ScZr5N4 (C2/m, no. 12) by ML-DFT-r2SCAN => plasma frequency 3.09 eV
lutetium orthoniobate(010) (C2/c, no. 15) by ML-DFT-r2SCAN => ionization energy 7.93 eV
SrAl2Li2 (C2/m) by ML-DFT-r2SCAN => predicted E_gap 0.00 eV
Al8BC6N (P3m1), (11-20) surface by ML-r2SCAN+rVV10 => ionization energy 4.51 eV
Sc6AuAs2Se3 (C2/m) by ML-DFT-r2SCAN => plasma frequency 2.54 eV
NbPd4Au4 (I4/mmm, no. 139) by ML-DFT-r2SCAN => plasma frequency 4.22 eV
a-LaSiTaTiOx (La:Si:Ta:Ti = 39:33:15:13) by ML-DFT-r2SCAN (remark: a learned potential made the glass) => energy of formation -3.30 eV per atom
Cr4MgBi2 (I4/mcm, no. 140) by ML-r2SCAN+rVV10 => shear elastic modulus 33.3 GPa
Ca2GaP (Cmcm, no. 63) by ML-r2SCAN+rVV10 => shear elastic modulus 28.9 GPa
Cr in hcp Co at 400 K by ML-DFT-r2SCAN => GB segregation free energy -0.19 eV
AuGaZrO4 (P31m, no. 157), neutral missing O atom (v_O), O-rich regime by ML-DFT-r2SCAN => formation energy 3.59 eV
a-ZrNbHfOx (Zr:Nb:Hf = 45:43:12) by ML-DFT-r2SCAN (remark: a learned potential made the glass) => static dielectric constant ε_0 22.7
Mo(110)/V-terminated VB2(0001) interface by ML-r2SCAN+rVV10 (remark: this method failed a lab check) => ideal work of separation 5.78 J m⁻²
AgZn2InSe4 (Cm, no. 8), Zn-on-In antisite (Zn_In) by ML-DD-RSH-CAM (remark: further charges may be stable) => (0/-1) acceptor level above the valence band 0.22 eV
Mg5Al2Tl5Ga3F30 (Imma) by ML-DFT-r2SCAN => hole mass 10.2 m0
a-Si-B-O-N (cation ratio Si:B = 70:30, N/(N+O) = 0.18) by ML-r2SCAN+rVV10 (remark: a learned potential made the glass) => tensile modulus 71 GPa
Ca(111)/quartz-type SiO2(0001) interface by ML-r2SCAN+rVV10 (remark: this method failed a lab check) => ideal work of separation 0.19 J m⁻²
RbAs4O6Br (P6/mmm, no. 191) by ML-r2SCAN+rVV10 (remark: without LO-TO splitting) => highest-frequency Γ mode without LO–TO splitting 809 cm⁻¹
Sr4Bi2O (P21/c, no. 14) by ML-DFT-r2SCAN => ε_s 20.5
NaLaAgSi3(10-10) (P321, no. 150) by ML-DFT-r2SCAN => workfunction 2.85 eV
GaAs/In0.0625Al0.1875Ga0.75As0.75P0.25 interface on Si0.03Ge0.97(001) by ML-HSE06 + SOC (remark: this method failed a lab check) => conduction band lineup (In0.0625Al0.1875Ga0.75As0.75P0.25 measured from GaAs) 0.20 eV
a-HfTaSrOx (Hf:Ta:Sr = 37:34:29) by ML-r2SCAN+rVV10 (remark: a learned potential made the glass) => mass density (ρ) 7.47 g/cm3
CsHg2AlTe4 (P3121), (10-10) surface by ML-DFT-r2SCAN => surface energy σ 0.15 J m⁻²
YbCu4Ga8 (I4/mmm, no. 139), neutral missing Ga atom (v_Ga), Ga-rich regime by ML-DFT-PBEsol => formation energy 0.04 eV
amorphous Si96Y4 oxynitride with 37% N by ML-DFT-r2SCAN (remark: a learned potential made the glass) => predicted E_g (with band tails) 3.52 eV
a-B0.8Sc0.2O1.5 gate dielectric on InGaAs2 by ML-r2SCAN with hybrid band edges (remark: a learned potential made the glass; this method failed a lab check) => conduction band discontinuity (barrier for electrons) 4.44 eV
tribarium silicate(110) (P-43m, no. 215) by ML-r2SCAN+rVV10 => ionization energy 3.13 eV
platinum diphosphide (Pa-3, no. 205), substitutional S impurity at the P site (S_P) by ML-DFT-HSE06 (remark: further charges may be stable) => (+1/0) donor level above the valence band 1.47 eV
crystalline Tc3ZrC4 on amorphous Al2O3 by ML-DFT-r2SCAN (remark: a learned potential made the glass; this method failed a lab check) => effective metal work function 4.06 eV
a-Sb–Te (33 at.% Sb and 67 at.% Te) by ML-r2SCAN+rVV10 (remark: a learned potential made the glass) => formation energy E_f 0.02 eV per atom
NiMn2TeO6 (R3, no. 146) by ML-r2SCAN+U => electron band mass 0.55 m0
ScTeSe (P-1, no. 2) by ML-r2SCAN and r2SCAN+rVV10 => high-frequency dielectric constant ε_∞ 12.8